Estimates for ideal, clean interfaces

crystal  theory  ideal work of separation [J/m2]
P63/m Ti3Se4(10-10) on Pnma CoB(110)  ML-estimated r2SCAN+rVV10  2.29
I4/mcm Ir3Si(001) on P6/mmm ThIr5(10-10)  ML-estimated r2SCAN+rVV10  4.69